crystal; symmetry; system; method; formation energy [eV]
GaScN2; Fd-3m; neutral N vacancy, N-rich; ML-r²SCAN; 2.83
InPdSb; #131; V_{Sb} (q = 0) defect, antimony chemical potential at its upper limit; ML-r²SCAN; 1.22
SrCaAgGe; F-43m; neutral Sr vacancy, Sr-rich; ML-r²SCAN; 1.67
Tl2O2; #205; V_{Tl} (q = 0) defect, thallium chemical potential at its upper limit; ML-r2SCAN+rVV10; 2.77
Zr4Sr3CaO12; #6; V_{O} (q = 0) defect, oxygen chemical potential at its upper limit; ML-r²SCAN; 7.02
MgO; #187; V_{O} (q = 0) defect, oxygen chemical potential at its upper limit; ML-r²SCAN; 7.03
Mg4Lu3GdCs4Se12; #2; V_{Se} (q = 0) defect, selenium chemical potential at its upper limit; ML-r2SCAN+rVV10; 4.51
VZr3N4; #166; Vac_{N} (q = 0) defect, nitrogen chemical potential at its upper limit; ML-r²SCAN; 3.22
SrP; #189; V_{Sr} (q = 0) defect, strontium chemical potential at its upper limit; ML-r²SCAN; 4.22
NbVW; Imma; neutral V vacancy, V-rich; ML-r²SCAN; 3.51
MoW6Ta; #123; V_{Ta} (q = 0) defect, tantalum chemical potential at its upper limit; ML-r²SCAN; 4.38
Na3Cd5; I-4m2; neutral Na vacancy, Na-rich; ML-r2SCAN+rVV10; 0.71
Mo6NaC4; #9; V_{C} (q = 0) defect, carbon chemical potential at its upper limit; ML-r²SCAN; 1.05
braunite (Mn7SiO12); -; V_{O} (q = 0) defect, oxygen chemical potential at its upper limit; ML-r²SCAN; 3.71
SnZr15O32; #121; V_{O} (q = 0) defect, oxygen chemical potential at its upper limit; ML-r²SCAN; 3.84
Ge3B7As3P7; #155; V_{P} (q = 0) defect, phosphorus chemical potential at its upper limit; ML-r²SCAN; 4.21
Hg2Sb; #139; V_{Sb} (q = 0) defect, antimony chemical potential at its upper limit; ML-r2SCAN+rVV10; 0.40
Ba5CaO6; C2/m; neutral Ba vacancy, Ba-rich; ML-r²SCAN; 6.60
Sr3O(CO4); I4/mcm; neutral C vacancy, C-rich; ML-r²SCAN; 7.24
SnHgMg2TeS3; #2; V_{S} (q = 0) defect, sulfur chemical potential at its upper limit; ML-r2SCAN+rVV10; 2.57
InGeS3; #162; V_{In} (q = 0) defect, indium chemical potential at its upper limit; ML-r2SCAN+rVV10; 4.76
Sn2Ga; #58; V_{Ga} (q = 0) defect, gallium chemical potential at its upper limit; ML-r²SCAN; 0.44
SmBa2InO6; R3; neutral O vacancy, O-rich; ML-r²SCAN; 0.98
zircosulfate (Zr(SO4)2·4H2O); -; V_{O} (q = 0) defect, oxygen chemical potential at its upper limit; ML-r²SCAN; 2.60